Estimates, from a fitted model

ML-estimated band gap [eV]
Rb0.9Cs0.1NdSe2 2.93
MgSc1.9Sb0.1S4 2.81
CaI1.9Br0.1 5.81
Cu4 O4 Sn1 1.72
Au1 Cl1 In1 (space group F-43m, no. 216) 1.83
Cl6 Cs2 Li1 Sm1 6.93
BaZrSe1.65S1.35 1.47
Mg3Sn2S7 2.47
Zn0.1Ga0.95Sb0.9Te0.05 0.76
Cd4 Cs1 S18 Tb9 2.38
Ba3FeS4F 1.48
CuSb0.98Bi0.02S2 1.37
Cu2.05Mn0.98Sn0.792Ge0.198Se4 1.27
Sb2S0.3Se2.7 1.17
As4 Cs3 Li1 Se8 1.63
CsYbZnTe3 1.44
ZnIn2Se0.6Te3.4 1.47
K2TeBr4I2 1.70
Cu0.13Li0.87GaO2 3.04
Tl2Sn(YSe3)2 1.43
K1 Sb1 Te2 0.50
Mg2TePdO7 2.25
Na1 Os2 Rb3 S9 1.51
Al2SiO4.09F1.84H0.16 9.02